Surrogate-model predictions for known or invented materials:

Within ML-r²SCAN, amorphous Co49Fe31B20 (remark: a learned potential made the glass) is found to have a mass density (ρ) of 7.96 g/cm3.
Si₃Mo₆W₄C₂ (I4/mmm, #139) was studied in ML-r²SCAN, where its E_form equals -0.18 eV/atom.